Output of a DFT surrogate for known or invented materials:

compound & symmetry & functional & result \\
\hline
hexagonal Zr2Mn3Si & P6_3/mmc, no. 194 & ML-r²SCAN & plasma frequency ω_p 1.91 eV \\
Pu4H5F4 & I4/m & ML-r2SCAN+U & plasma frequency ω_p 0.69 eV \\
rhombohedral La3Zn2Lu7 & R-3m, no. 166 & ML-r²SCAN & plasma frequency ω_p 2.28 eV \\
tetragonal SrRh4As2 & P4_2/mnm, no. 136 & ML-r²SCAN & plasma frequency ω_p 3.59 eV \\
Pd5Si & Cmmm & ML-r²SCAN & plasma frequency ω_p 4.82 eV \\
SrBe5Zn2 & Immm & ML-r²SCAN & plasma frequency ω_p 5.41 eV \\
orthorhombic Li3Zr3TiAu5 & Imm2, no. 44 & ML-r²SCAN & plasma frequency ω_p 2.72 eV \\
HfGeSi & Cmcm & ML-r²SCAN & plasma frequency ω_p 3.89 eV \\
orthorhombic MoIr2Al8 & Immm, no. 71 & ML-r²SCAN & plasma frequency ω_p 2.76 eV \\
YFeSiZn & P4/nmm & ML-r²SCAN & plasma frequency ω_p 3.39 eV \\
triclinic SrLa3In4CuSi3 & P1, no. 1 & ML-r²SCAN & plasma frequency ω_p 2.31 eV \\
rhombohedral NaHf2PTe2 & R-3m, no. 166 & ML-r2SCAN+rVV10 & plasma frequency ω_p 2.87 eV \\
tetragonal Ca2MgAl7 & P4/nmm, no. 129 & ML-r²SCAN & plasma frequency ω_p 4.23 eV \\
orthorhombic HoSnGe & Cmcm, no. 63 & ML-r²SCAN & plasma frequency ω_p 5.38 eV \\
monoclinic Y14Si6MoN6 & P2/c, no. 13 & ML-r²SCAN & intraband plasma energy at the r2SCAN level 1.48 eV \\
Zr3Fe2Au3 & Cmcm & ML-r²SCAN & plasma frequency ω_p 2.42 eV \\